Estimates from a network trained on simulations for real and hypothetical materials (not simulated directly).

[ML-B3LYP] strontium aluminum nitride (Sr3AlN3) in P2_1/c: static dielectric constant ε0 = 19
[ML-r2SCAN] Ga6C3N2 in R-3m: direction-averaged coefficient of linear thermal expansion (CLTE) at 300 K = 6 10⁻⁶/K
[ML-HSE06] InTa3N6 in Ibca: predicted energy band gap = 1.7 eV
[ML-PBEsol] La3Te2S in Pnma, (101) surface: electron work function = 2.9 eV
[ML-r2SCAN+rVV10 with HSE06 band edges] rhombohedral PdCoO2(01-15)/tetragonal Cu2S(101) (remark: this method failed a lab check): n-type SBH = 0.6 eV
[ML-r2SCAN] Lu2SiSe5(10-1) slab in C2/c: E_vac − E_VBM = 6.2 eV
[an ML model of a dielectric-dependent hybrid with spin–orbit coupling] β-Ga2O3/β-Al1.25In0.5Ga0.25O3 on β-Al0.5In0.25Ga1.25O3(−201) (remark: this method failed a lab check): barrier height for electrons going from β-Ga2O3 to β-Al1.25In0.5Ga0.25O3 = 0.7 eV
[ML-r2SCAN with HSE06 band edges] V2Ga5 on CdS(10-10) (remark: this method failed a lab check): n-type SBH = 0.2 eV
[ML-r2SCAN] magnesium vanadium nitride (Mg2VN3) in Cmc2_1: conduction-band effective mass = 1.4 m₀
[an ML model of a dielectric-dependent hybrid with spin–orbit coupling] β-Ga2O3/β-In0.5Al0.5GaO3 interface, pseudomorphic on β-Al0.5Ga1.5O3(−201) (remark: this method failed a lab check): barrier height for holes going from β-Ga2O3 to β-Al0.5In0.5GaO3 = -0.4 eV
[ML-HSE06] ordered CdS0.75Se0.25(11-23) slab in R3m, from the bulk band edges: E_vac − E_VBM = 6.3 eV
[ML-r2SCAN] Fe4B3 in Pnma (remark: without LO-TO splitting): highest optical phonon frequency at Γ = 763 cm^-1
[ML-r2SCAN] copper (Cu), dilute Sc solute: impurity solution energy relative to its pure element = 0.0 eV
[ML-r2SCAN with HSE06's shift] amorphous Ta37Nb32Zr31 oxide (remark: a learned potential made the glass; this method failed a lab check): predicted Tauc bandgap Eg = 4.4 eV
[ML-HSE06] ordered MgSe0.75S0.25 in Pmn2_1, Pd_Mg (remark: further charges may be stable): transition level ε(-/0) measured from the VBM = 2.1 eV
[ML-HSE06] Ba2Na10Ca3Pu5Se20 in P-1: predicted energy band gap = 1.0 eV
[ML-r2SCAN+U] cadmium niobium oxide (CdNb4O9) in Pmm2: predicted energy band gap = 0.0 eV
[ML-r2SCAN] Ni2Ga3 on GaAs(001): areal energy density of the interface = 1.2 J m-2
[ML-r2SCAN] La4RuIn2 in I41/amd: bulk modulus B0 = 47 GPa
[ML-r2SCAN] In2GeS in R-3m: shear modulus = 26 GPa
[ML-r2SCAN] Bi4Ge5HO14(BO3) in P1: static dielectric constant ε0 = 13
[ML-r2SCAN+rVV10] monolayer MoS2 on Ti2CCl2: rigid work of separation = 0.3 J m-2
[ML-r2SCAN] YIn on GaP(001): areal energy density of the interface = -0.9 J m-2
[ML-PBEsol] barium zirconium phosphide (BaZrP2) in Cc: bulk modulus B0 = 58 GPa